It is well established that the ML-estimated polycrystalline Young's modulus of Ta₀.₉Zr₀.₁ is 158 GPa.
In what follows, the ML-estimated elastic modulus E of VGa₁₂ is taken as 137 GPa.